# Machine-learning estimates for real and hypothetical materials (not simulated directly)

We ran ML-r²SCAN+rVV10 on Rb4 S11 Se2 Sr3 U4 (Cmce) and found that its hole density of states mass is 6.8 m_e.